Estimates, from a fitted model

For each compound: ML-estimated elastic constant C44 [GPa]; ML-estimated Debye temperature [K]
ZrCl0.6F1.4: 25.1 328
K0.2Na0.8F: 22.1 442
Cu3Fe: 79 344
La1 O1 P1 Ta1: 62 314
Cs1 O3 Ta1: 34.7 264
Si0.99Ge0.01C: 182 1106
Ce1 In5 Pd1: 36.2 217
Zn0.74Fe0.045Co0.135Mg0.08Al1.99O4: 143 754